Surrogate-model predictions

| crystal | method | work of separation per unit area [J/m^2] |
|---|---|---|
| BaMoO4(112)/LiBr(100) stack | surrogate r2SCAN+rVV10 | 0.5 |